In place of calculations or measurements, all entries below give a machine-learned model's estimate of what the named method would yield. Some random noise has been added.

The ML-estimated HSE06 functional places the association energy (energy released on pairing, with all species neutral) for the nearest-neighbour pair of an empty La lattice site and substitutional W on the La site in hexagonal La2O3 at 2.12 eV.
Within ML-estimated HSE06, the neutral complex binding energy for N at an interstitial site with a substitutional Bi atom as its nearest neighbour in C comes to 4.4 eV.
For the nearest-neighbour pair of W at an interstitial site and one W atom in an interstitial position in GaSb (remark: all defects neutral), the binding energy at the ML-estimated HSE06 level of theory is 1.81 eV.
The ML-estimated HSE06 prediction for the binding energy of the 1NN complex of the Nb adatom with an extra S atom on the monolayer in monolayer WSe2 (remark: all defects neutral) is about 2.89 eV.
Note on interstitial Li next to Pt at an interstitial site in rock-salt MgO: association energy (energy released on pairing, with all species neutral) with ML-estimated HSE06 is about 2.07 eV.
At the ML-estimated HSE06 level, the neutral-state binding energy for In on the C sublattice and substitutional Hf on the C site in adjacent positions in the C (Fd-3m) lattice is about 0.3 eV.
We consider Br at a site normally held by As and an interstitial Fe atom side by side in In0.5Ga0.5As, with In and Ga in alternate (001) planes (the real alloy is mostly random) (remark: all defects neutral), for which the ML-estimated HSE06 defect-pair binding energy is about 0.6 eV.
The ML-estimated HSE06 functional places the pair dissociation energy (energy needed to split the neutral pair into isolated neutral defects) for Ru occupying one Si site and one Pt atom in an interstitial position side by side in SiC (F-43m) at 2.6 eV.
For the neutral complex binding energy for the Pt_i defect and the In-on-Ga substitution side by side in β-Ga2O3, the ML-estimated HSE06 value is 0.1 eV.
Using ML-estimated HSE06, we find that the neutral complex binding energy for a defect pair in quartz-type GeO2 with interstitial Mo next to a single W interstitial is 0.8 eV.
For the 1NN complex of an extra Co atom between lattice sites with the Sc interstitial in AlAs (F-43m) (remark: all defects neutral), we find the ML-estimated HSE06 pair binding energy to be about 1.8 eV.
Entry for substitutional Au on the Ge site adjacent to an interstitial H atom in rutile GeO2: ML-estimated HSE06 pair stabilization energy (energy saved by combining two neutral defects into a neutral complex) = 1.89 eV.
For AlAs (F-43m) with the Zr_i defect sitting right next to the Nb_i defect (remark: all defects neutral), ML-estimated HSE06 gives the defect-pair binding energy as 1.8 eV.
The ML-estimated HSE06 number for the defect binding energy (pair and separate parts all uncharged, positive means bound) of a complex of H occupying one O site and the O interstitial at nearest-neighbour separation in wurtzite BeO is 5.2 eV.
Density functional theory with ML-estimated HSE06 puts the pair stabilization energy (energy saved by combining two neutral defects into a neutral complex) for N at a site normally held by O and an extra Ti atom between lattice sites on neighbouring sites in SnO2 (P42/mnm) at 3.5 eV.
We report the ML-estimated HSE06 neutral-pair binding energy for Fe at an interstitial site as a nearest neighbour of interstitial vanadium in BAs (F-43m) as about 1.1 eV.
ML-estimated HSE06 puts the defect-pair binding energy for a single Sr atom replacing Si immediately neighbouring the Li interstitial in 3C-SiC (remark: all defects neutral) at 2.15 eV.
